Learned estimates of DFT results for possibly hypothetical materials (not simulated directly).

| Compound | Space group | Method | Result |
|---|---|---|---|
| monoclinic SiGeSb4O10 | P21/c | ML-r2SCAN meta-GGA | zero point energy 69.9 meV/atom |
| tetragonal Tl2PdBr4 (thallium palladium bromide) | P4/mmm | ML-r2SCAN meta-GGA | r2SCAN gap without the coupling 0.95 eV |
| rhombohedral NiGeO3(10-14) surface | R-3 | ML-r2SCAN+U | filled surface states above valence top 0.489 eV |
| rhombohedral YNp6F12 (yttrium neptunium fluoride) | R-3 | ML-r2SCAN meta-GGA | states at Fermi level with spin-orbit coupling 0.549 per eV per atom |